Surrogate-model predictions

Migration of interstitial B in GaN in P63mc (wurtzite, charge -1) was studied in ML-predicted r2SCAN, where its migration barrier equals 1.77 eV.

In at a site normally held by Zr and Mg occupying one Zr site side by side in monoclinic ZrO2 was studied in estimated HSE06 (remark: shallow levels aren't counted), where its ε(0/-1) − E_V equals 1.01 eV.

The S_C-Sn_Si pair in 4H-SiC was studied in surrogate HSE06, where its binding energy evaluated at the valence band's top equals -0.14 eV.

A complex of S at a Ge site and a K atom at an interstitial site in diamond-cubic Ge in Fd-3m was studied in ML-HSE06, where its binding energy (positive if they attract) (Fermi level at mid-gap) equals 0.61 eV.

The As_Hf-Ti_Hf complex in monoclinic HfO2 in P21/c was studied in estimated HSE06, where its binding energy in the neutral charge state equals 0.24 eV.

F on O's site next to Sn on Al's site in theta-Al2O3 in C2/m was studied in ML-HSE06 (remark: shallow levels aren't counted), where its +2/0 ionization level above the VBM equals 3.87 eV.

Substitutional C on the In site directly beside substitutional Te on the O site in bixbyite In2O3 in Ia-3 was studied in surrogate HSE06 (remark: shallow levels aren't counted), where its E(+7/+5) − E_VBM equals 0.34 eV.

Y occupying one Ge site and Si occupying one Ge site on neighbouring sites in quartz-type GeO2 was studied in surrogate HSE06 (remark: shallow levels aren't counted), where its distance of the +2/+1 level below the conduction band equals 4.93 eV.